Estimates, from a fitted model

For each compound: ML-estimated band gap energy [electron volts]; ML-estimated point of fusion [K]; ML-estimated thermal conductivity λ [W/(cm K)]
In32Er6S21 [P31m, trigonal] | 1.1, 1006, 0.040
BaLi2GeO4 | 5.6, 1655, 0.030
InSn2BiSe3S2 | 0.9, 945, 0.0058
RbNb2S3 | 0.72, 1735, 0.059
Na0.4Li1.6PdBr4 | 1.8, 658, 0.010
FeBiSe2.7S0.3O9 | 2.5, 908, 0.017
La6Ge3PbS13 | 2.1, 1453, 0.008
Rb1.95Cs0.05OsBr6 | 1.6, 752, 0.0056
NiTlHfS2 | 0.8, 1446, 0.055
PSeCl | 2.6, 438, 0.024
Rb4HfI2Cl10 | 2.6, 745, 0.0044
Hg3PSe4Br | 2.3, 749, 0.0039
PbRb4I6 | 3.2, 780, 0.0038
SrI1.88S0.12 | 4.7, 958, 0.0061
SnTa2S6 | 1.0, 1359, 0.023
Cu2PbBr3 | 2.5, 666, 0.0048
Y0.3Sc1.7H6Se3O12 | 5.3, 819, 0.016
Hf0.1Ti0.9Se2 [P-3m1, trigonal] | 0.07, 1400, 0.031
As0.2P3.8N3Cl11 [R3, rhombohedral] | 3.7, 325, 0.013
MnFeP2O0.5S5.5 | 2.0, 1056, 0.027
Sr3In2O6 | 3.2, 1850, 0.028
Cd4NaSb3 | 0.33, 780, 0.010
AuAgO2 | 1.5, 993, 0.042
Rb2Sn0.2W0.8S4 | 2.3, 957, 0.008